These calculated values have been blurred a little, so none is exact

approximate HSE06 run on polar orthorhombic HfO2 [Pca21], Sc_Hf substitutional defect as a nearest neighbour of a single H interstitial (remark: the host may rearrange around Sc_Hf(+1)) finished: binding energy at E_F = the host's own trapped hole's level = 0.28 eV